cubic GeTe(111) with a LaMg2(111) overlayer by ML-r²SCAN+rVV10 with HSE06 band edges (remark: this method failed a lab check) → electron barrier 0.12 eV
tetragonal GeO2(110) with a PdTe2(0001) overlayer by ML-r²SCAN+rVV10 with HSE06 band edges (remark: this method failed a lab check) → electron barrier 0.15 eV
Pnma CoB(001) on P42/mnm ZnSb2O6(100) by ML-r²SCAN+rVV10 with HSE06 band edges (remark: this method failed a lab check) → electron barrier -0.31 eV
GaSb(111)A with a PtSn(10-10) overlayer by ML-r²SCAN+rVV10 with HSE06 band edges (remark: this method failed a lab check) → electron barrier 0.60 eV
Pm-3m VRh3(110) on Pnma Sr2Si(010) by ML-r²SCAN+rVV10 with HSE06 band edges (remark: this method failed a lab check) → electron barrier 0.38 eV
BaTe(100) with a Hf(10-10) overlayer by ML-r²SCAN+rVV10 with HSE06 band edges (remark: this method failed a lab check) → electron barrier 0.15 eV
InSe(0001) (P-6m2) with a ThN(100) overlayer by ML-r²SCAN+rVV10 with HSE06 band edges (remark: this method failed a lab check) → electron barrier 0.46 eV
Imm2 Cu2GeTe3(010) on P-3m1 La2O3(01-11) by ML-r²SCAN+rVV10 with HSE06 band edges (remark: this method failed a lab check) → electron barrier 2.88 eV
BaO(100) with an AuSn4(010) overlayer by ML-r²SCAN+rVV10 with HSE06 band edges (remark: this method failed a lab check) → electron barrier 0.94 eV
K2Se3(100) with a HfSi(001) overlayer, lattice match 2 by ML-r²SCAN+rVV10 with HSE06 band edges (remark: this method failed a lab check) → electron barrier 0.68 eV
B6O(10-11) with a Rh(110) overlayer by ML-r²SCAN+rVV10 with HSE06 band edges (remark: this method failed a lab check) → electron barrier 1.49 eV
Fm-3m AcH2(110) on Pnma CaSnO3(001) by ML-r²SCAN+rVV10 with HSE06 band edges (remark: this method failed a lab check) → electron barrier 0.14 eV
ZnSe(110) with a HfGe2(001) overlayer by ML-r²SCAN+rVV10 with HSE06 band edges (remark: this method failed a lab check) → electron barrier 0.76 eV
MgB9N(10-11) with an Au(111) overlayer by ML-r²SCAN+rVV10 with HSE06 band edges (remark: this method failed a lab check) → electron barrier 1.46 eV
ScAlN2(100) [wurtzite (11-20)] with a Co2FeAl(110) overlayer by ML-r²SCAN+rVV10 with HSE06 band edges (remark: this method failed a lab check) → electron barrier 2.07 eV
LaVO4(001) with a CuAl2(211) overlayer by ML-r²SCAN+rVV10 with HSE06 band edges (remark: this method failed a lab check) → electron barrier 0.56 eV